ML-r²SCAN+rVV10 gives Ca2YAgSe4 (No. 15) an electron effective mass of 0.49 m_e. ML-r²SCAN+rVV10 gives CaMgV2Ga2I12 (P21) an electron effective mass of 4.5 m_e. ML-r²SCAN predicts that Cs3Ga2F9 (No. 194) has an electron effective mass of 0.55 m_e. ML-r²SCAN predicts that Ra2SrTeO6 (No. 9) has an electron effective mass of 0.42 m_e. ML-r²SCAN gives tetragonal potassium hexafluoroantimonate (No. 132) an electron effective mass of 0.89 m_e. ML-r²SCAN+rVV10 predicts that antimony pentafluoride (No. 87) has an electron effective mass of 0.78 m_e. ML-r²SCAN+U gives Ca3LaCr2Ti2F12 (No. 19) an electron effective mass of 10.0 m_e. ML-r²SCAN predicts that BaCaCr2O8 (I-4m2) has an electron effective mass of 1.62 m_e. ML-r²SCAN gives PdSiSe (No. 198) an electron effective mass of 0.61 m_e. ML-r²SCAN predicts that LiZrPdAl (No. 216) has an electron effective mass of 0.98 m_e. ML-r²SCAN+rVV10 predicts that Cs3Ge2I4Br3 (No. 71) has an electron effective mass of 0.207 m_e. ML-r²SCAN+rVV10 gives C17H13BrClNO (No. 2) an electron effective mass of 6.7 m_e. ML-r²SCAN+rVV10 predicts that KThS3 (No. 169) has an electron effective mass of 1.99 m_e. ML-r²SCAN predicts that FrCdGaF6 (No. 74) has an electron effective mass of 0.48 m_e. ML-r²SCAN+U predicts that Li2MnRuO6 (No. 5) has an electron effective mass of 4.0 m_e. ML-r²SCAN predicts that Ga2Te2Mo2WO16 (No. 2) has an electron effective mass of 4.1 m_e. ML-r²SCAN+rVV10 predicts that Sr3Ca3Cd2HgBi6 (No. 36) has an electron effective mass of 0.196 m_e. ML-r²SCAN predicts that triphosphorus pentanitride (No. 15) has an electron effective mass of 1.05 m_e. ML-r²SCAN gives Cs6Pu3Mg4V3O26 (No. 5) an electron effective mass of 30 m_e. ML-r²SCAN gives MgGaOsO5 (No. 15) an electron effective mass of 1.70 m_e. ML-r²SCAN+rVV10 gives CsAgLa2Se4 (No. 63) an electron effective mass of 0.82 m_e. ML-r²SCAN gives Ca4Sr5O10 (Cmme) an electron effective mass of 1.13 m_e. ML-r²SCAN+rVV10 gives Zn2SnSeSCl4 (No. 54) an electron effective mass of 0.48 m_e. ML-r²SCAN+rVV10 gives SrMg2Bi2 (No. 12) an electron effective mass of 0.30 m_e.